Surrogate-model predictions

ML-predicted HSE06 run on silicon, Pt_Si substitution paired with interstitial Cu finished: defect-pair binding energy for Pt_Si(0) + Cu_i(+1) → Pt_Si–Cu_i(+1) = 0.49 eV
surrogate HSE06 run on wurtzite AlN, C on Al's site next to Te on N's site finished: binding energy (attraction positive) for C_Al(-1) + Te_N(+1) → C_Al–Te_N(0) = 3.03 eV
ML-predicted r2SCAN run on SnO2 [P42/mnm], Cu_int with charge +3, rutile finished: rate-limiting migration barrier = 0.43 eV
ML-estimated HSE06 run on quartz-type GeO2, P_Ge-Ta_Ge pair (remark: shallow levels aren't counted) finished: transition level above valence band (+2/+1) = 4.28 eV
surrogate HSE06 run on α-Al2O3 [R-3c], Sn_Al-Ni_i complex (remark: shallow levels aren't counted) finished: energy of the 0/-1 transition above the valence band top = 5.71 eV
estimated HSE06 run on wurtzite GaN [P63mc], Ge at a Ga site beside a Ca atom occupying a Ga site (remark: shallow levels aren't counted) finished: ε(+1/0) measured down from the conduction band edge = 3.02 eV
ML-HSE06 run on antiferrodistortive SrTiO3, Be at a site normally held by Sr next to the C_O substitutional defect (remark: shallow levels aren't counted) finished: energy of the +2/0 transition below the conduction band bottom = 0.57 eV
ML-estimated r²SCAN run on WSe2 [P63/mmc], vanadium migration by the interstitial mechanism, bulk 2H, charge 0 finished: migration barrier = 1.39 eV
ML-predicted HSE06 run on monoclinic HfO2, Se at a site normally held by O next to Ca on the Hf sublattice finished: binding energy (positive if they attract) (between neutral defects) = 2.94 eV
ML-HSE06 run on germanium, complex of the Zn-on-Ge substitution and Ga occupying one Ge site at nearest-neighbour separation finished: defect-pair binding energy for Ga_Ge(-1) + Zn_Ge(-2) + h⁺ → Ga_Ge–Zn_Ge(-2) = -0.38 eV
surrogate HSE06 run on zinc-blende InP, B_In-Ga_P complex (remark: shallow levels aren't counted) finished: ε(+4/+2) measured down from the conduction band edge = 1.26 eV
ML-predicted HSE06 run on rhombohedral LaAlO3 [R-3c], Ba substituting for La next to a single La vacancy (remark: shallow levels aren't counted) finished: -3/-4 level, VBM-referenced = 1.13 eV
ML-HSE06 run on InGaZnO4 [P2/m], Ca_Zn-Na_Zn pair, an ordered alloy finished: stabilization energy of the pair in Ca_Zn(0) + Na_Zn(+1) → Ca_Zn–Na_Zn(+1) = 0.19 eV
estimated HSE06 run on CuAu-I ordered InGaAs2 [P-4m2], Al substituting for Ga adjacent to Mn at an interstitial site, an ordered alloy (remark: shallow levels aren't counted) finished: thermodynamic +2/+1 level above the valence band = 0.25 eV
ML-estimated HSE06 run on orthorhombic Si2N2O, Se at a site normally held by N and F on the O sublattice side by side finished: binding energy for E_F pinned at the valence band's top = -0.47 eV
surrogate HSE06 run on Hf0.5Zr0.5O2 in hafnia's polar orthorhombic form, with Hf and Zr in alternate (001) planes, W replacing a Zr atom beside Ca in place of one Zr atom (remark: shallow levels aren't counted) finished: -2/-3 charge-state transition energy above the VBM = 5.07 eV